Estimates, from a fitted model

# ML-estimated formation enthalpy per atom [eV/atom]; ML-estimated mean atomic volume [Å³ per atom]
Zr0.7U0.3S0.9 is -1.71, 19.4
thorium dinitride is -1.49, 13.7
NpAl$_4$ is -0.30, 19.0
YNp2 is -0.05, 24
Zn$_3$UO$_6$ is -2.38, 12.3
BaNd$_9$Pa$_3$Ga$_2$Se$_{25}$ is -1.85, 25
KNpO$_3$ is -3.05, 15.5
Np$_8$Pd is -0.12, 22
strontium plutonate is -3.45, 15.5
U2K5NO10 is -2.54, 17.2
U$_6$Ta is -0.04, 21
Sc2.91Th0.09Ga5O12 is -2.91, 10.8
PuZr2Se6 [C2/m] is -1.55, 26
Th$_{0.8}$Sm$_{0.2}$Ga$_2$ is -0.61, 22
MgNpO$_4$ is -3.08, 12.2
Na4U5S17 is -1.42, 23